Properties predicted by machine learning for possibly hypothetical materials.

ML-DD-RSH-CAM run on CaMgOS (Pca21), O on Mg's site (remark: further charges may be stable) finished: trap level E_t − E_v (1+/0) = 1.68 eV
ML-r2SCAN with HSE06 band edges run on Sn2GeS4 (Cm), Sn vacancy (remark: further charges may be stable) finished: trap level E_t − E_v (1+/0) = 0.02 eV
ML-HSE run on Hf3SiO8 (I-42m), V on Hf's site (remark: further charges may be stable) finished: trap level E_t − E_v (1+/0) = 1.92 eV
ML-r2SCAN+rVV10 with HSE06 band edges run on Ba2CoAs2 (Ibam, no. 72), vanadium replacing Co (remark: further charges may be stable) finished: trap level E_t − E_v (1+/0) = 0.84 eV